The numbers that follow are not calculations or measurements: all are machine-learned estimates of what the specified method would give. Some random noise has been added.

For a defect pair of substitutional bismuth and the hafnium interstitial (Bi_Ge–Hf_i) in diamond-cubic germanium (Fd-3m, No. 227), the binding energy Eb for neutral pair from neutral constituents (positive if bound) expected from ML-HSE06 is about 0.53 eV.
Checked the ML-HSE06 total complex binding energy (summed formation energies of the neutral constituents minus that of the neutral cluster) for a single AsTeV defect in diamond-cubic germanium (Fd3̄m, cubic) and got about 3.85 eV.
For a C–Ga defect pair (C_Ge–Ga_Si) in zincblende SiGe (alloy with ordered site occupancy), the ML-HSE06 Eb for neutral pair from neutral constituents (energy released on pairing) is about 0.6 eV.
For B_{Si}–Nb_{i} in zinc-blende GeSi (#216, ordered alloy), ML-HSE06 gives the binding energy Eb (neutral pair from neutral constituents, > 0 is attractive) as about 1.9 eV.
For the complex formed by a substitutional silicon dopant and a substitutional calcium dopant in Ge (germanium), the binding energy (neutral pair from neutral constituents, isolated defects minus complex) expected from ML-HSE06 is 0.2 eV.
Note that the ML-HSE06 trap binding energy (last interstitial only, all species neutral, positive if trapped) for a single chromium interstitial bound to the N3V cluster in diamond cubic elemental silicon is about 1.1 eV.
Modelling diamond cubic Si (Fd-3m) containing the hydrogen interstitial attached to a monovacancy with three Zn substituted in its first shell with ML-HSE06, one finds that the sequential binding energy (energy with which the preformed neutral cluster holds one further neutral interstitial) is about 2.6 eV.
If you need the binding energy (positive if they attract) (between neutral defects) for a Ba–Cr defect pair (Ba_{Ge}–Cr_{i}) in zinc-blende Si0.5Ge0.5 (an ordered alloy), ML-HSE06 gives 2.2 eV.
The entry for the (N_i + Bi_Ge) complex in zincblende GeSi (compositionally ordered alloy) records the ML-HSE06 pairing energy (neutral defects, > 0 is attractive) as about 1.0 eV.
